Estimated by a model fitted to DFT

At the ML-r²SCAN+rVV10 level, P21/c Pd7Se2(10-1) on I4/mcm Hf2Si(101) shows a work per unit area to separate the interface into two free surfaces of 4.4 J/m^2. According to ML-r²SCAN+rVV10, I4/mmm NbGa3(001) on I41md NbP(001) has a work per unit area to separate the interface into two free surfaces of 3.9 J/m^2. According to ML-r²SCAN+rVV10, TaB(010) on top of YAg(100) has a work per unit area to separate the interface into two free surfaces of 3.7 J/m^2. At the ML-r²SCAN+rVV10 level, TiSe(10-10) on top of cubic LaAlO3(100) (remark: this method failed a lab check: work of separation) shows a work per unit area to separate the interface into two free surfaces of 1.4 J/m^2.